## rhombohedral Tl3BiSe3(0001) surface in R3m, from the bulk band edges
ML-hybrid DFT (HSE06) results
valence band maximum below the vacuum level: 4.44 eV

## melt-quenched amorphous (Al2O3)0.379(ZrO2)0.524(TiO2)0.097
ML-r²SCAN+rVV10 results
remark: a learned potential made the glass
formation energy: -3.41 eV atom⁻¹

## tetragonal Pd6AlSe2 in I-4m2
ML-DFT (r2SCAN) results
plasma energy ħω_p: 2.91 eV

## cubic PtIr3(211) surface in Pm-3m
ML-DFT (r2SCAN) results
surface energy σ: 2.58 J/m2

## trigonal CsPrSnSe3 in P3m1
ML-r²SCAN+rVV10 results
bulk modulus K: 33.7 GPa

## Be2HfF8 in P-4n2
ML-r²SCAN0 results
remark: without LO-TO splitting
highest phonon wavenumber at q = 0 (without LO–TO splitting): 938 cm-1

## Zn2SeS in I-42d, (213) surface
ML-r²SCAN+rVV10 results
surface energy σ: 0.74 J/m2

## monoclinic Rb2GdScO4 in P2/c
ML-hybrid DFT (HSE06) results
ε_inf: 3.50

## Rb2Sr2MgSb4S11 in Cc
ML-r²SCAN+rVV10 results
estimated energy band gap: 2.14 eV

## monoclinic CaCoSe2O6 in C2/c, 300 K
ML-r²SCAN+U results
lattice thermal conductivity without isotope scattering: 2.49 W m-1 K-1

## hexagonal BaAg2(0001) surface in P6/mmm
ML-DFT (r2SCAN) results
WF: 2.27 eV

## melt-quenched amorphous W0.9La0.1O1.455N0.93
ML-DFT (r2SCAN) results
remark: a learned potential made the glass
static dielectric constant: 17.4

## interface between CoGa3 and Ge(110)
ML-DFT (r2SCAN) results
interface energy E_int: 0.83 J/m2

## ScNi5 on β-Ga2O3(001)
ML-r²SCAN with HSE06 band edges results
remark: this method failed a lab check
Schottky barrier Φ_n: 0.14 eV

## amorphous Si54Al38B8 oxynitride with 34% N
ML-DFT (r2SCAN) results
remark: a learned potential made the glass
static dielectric constant: 6.89

## rhombohedral MnCuW4N6 in R-3m
ML-DFT (r2SCAN) results
heat of formation: -0.40 eV atom⁻¹